Neural-network predictions

When amorphous BeSbTeS (atomic ratio Be:Sb:Te:S = 35:27:18:20) is calculated with an ML model of a learned potential, the mass density ρm is 4.39 g/cc.

When amorphous GeSiS (atomic ratio Ge:Si:S = 30:14:56) is calculated with an ML model of a learned potential, the mass density ρm is 2.70 g/cc.

We ran an ML model of a learned potential on amorphous Ge28.8Ta3.9O67.3 and found that its mass density ρm is 3.65 g/cc.

When amorphous Si–Al–O–N (19.1 at.% Si, 17.7 at.% Al, 60 at.% O and 3.2 at.% N) is calculated with an ML model of a learned potential, the mass density ρm is 2.53 g/cc.

We ran an ML model of a learned potential on amorphous Ge27.9Sc6.5O65.6 and found that its mass density ρm is 3.42 g/cc.

When amorphous Si44Ti33La13Sc10 oxide is calculated with an ML model of a learned potential, the mass density ρm is 3.56 g/cc.

When amorphous Si32Sb17Ge6Se45 is calculated with an ML model of a learned potential, the mass density ρm is 3.90 g/cc.

We ran an ML model of a learned potential on amorphous Ge29.6Mg3.1Ti1.7O65.6 and found that its mass density ρm is 3.25 g/cc.

We ran an ML model of a learned potential on amorphous GeAsSe (atomic ratio Ge:As:Se = 17:16:67) and found that its mass density ρm is 4.02 g/cc.

When amorphous AsSbSeS (atomic ratio As:Sb:Se:S = 26:38:14:22) is calculated with an ML model of a learned potential, the mass density ρm is 4.85 g/cc.

When amorphous GeSiSbTeS (atomic ratio Ge:Si:Sb:Te:S = 22:19:11:23:25) is calculated with an ML model of a learned potential, the mass density ρm is 3.85 g/cc.

When amorphous Si91Y9 oxide is calculated with an ML model of a learned potential, the mass density ρm is 2.41 g/cc.

We ran an ML model of a learned potential on amorphous Si–Al–Y–O–N (26.2 at.% Si, 8.1 at.% Al, 2.6 at.% Y, 52.4 at.% O and 10.7 at.% N) and found that its mass density ρm is 2.70 g/cc.

When amorphous SnGeSeS (atomic ratio Sn:Ge:Se:S = 13:35:43:9) is calculated with an ML model of a learned potential, the mass density ρm is 4.73 g/cc.

We ran an ML model of a learned potential on amorphous GaSiTeSe (atomic ratio Ga:Si:Te:Se = 48:9:38:5) and found that its mass density ρm is 4.85 g/cc.

We ran an ML model of a learned potential on amorphous GeAsTeS (atomic ratio Ge:As:Te:S = 32:13:25:30) and found that its mass density ρm is 4.20 g/cc.

We ran an ML model of a learned potential on amorphous Ge25Si8Se67 and found that its mass density ρm is 3.70 g/cc.

We ran an ML model of a learned potential on amorphous Si19.5La12.3Y4.3O63.9 and found that its mass density ρm is 4.18 g/cc.

We ran an ML model of a learned potential on amorphous Se71Ta19Er10 oxynitride with 30% N and found that its mass density ρm is 4.90 g/cc.

When amorphous Al28.2Si6.9Sc3.5O61.4 is calculated with an ML model of a learned potential, the mass density ρm is 2.87 g/cc.

When amorphous GeSiSbTeSe (atomic ratio Ge:Si:Sb:Te:Se = 20:17:13:32:18) is calculated with an ML model of a learned potential, the mass density ρm is 4.65 g/cc.

We ran an ML model of a learned potential on amorphous AsSbSe (atomic ratio As:Sb:Se = 28:3:69) and found that its mass density ρm is 4.31 g/cc.

We ran an ML model of a learned potential on amorphous Si28.8La3.8Sc1.7O65.8 and found that its mass density ρm is 2.69 g/cc.

We ran an ML model of a learned potential on amorphous BiGaSe (atomic ratio Bi:Ga:Se = 17:11:72) and found that its mass density ρm is 4.90 g/cc.